Estimated by a model fitted to DFT

Pm-3m Ba3SnO(100) on Pnma Ru2Si(100) / ML-predicted r²SCAN+rVV10 / work of separation: 2.65 J m-2
BaAg₂ (011) with a TiB₂ (0001) overlayer / ML-predicted r²SCAN+rVV10 / work of separation: 2.28 J m-2
InP (110) with a Cu (100) overlayer / ML-predicted r²SCAN+rVV10 (remark: this method failed a lab check: work of separation) / work of separation: 1.73 J m-2
ZrRu (111) with a Hf (101̄1) overlayer / ML-predicted r²SCAN+rVV10 / work of separation: 4.66 J m-2
I4/m Ba2CaWO6(110) on Fm-3m NaBr(100) / ML-predicted r²SCAN+rVV10 / work of separation: 0.73 J m-2
Rb₂S (110) with a cubic ZnS (110) overlayer / ML-predicted r²SCAN+rVV10 / work of separation: 0.73 J m-2
HfSiO₄ (100) with a PtGe₂ (101) overlayer / ML-predicted r²SCAN+rVV10 (remark: this method failed a lab check: work of separation) / work of separation: 0.79 J m-2
trigonal Pr₂O₃ (0001) with a CaZn₂P₂ (0001) overlayer / ML-predicted r²SCAN+rVV10 / work of separation: 1.58 J m-2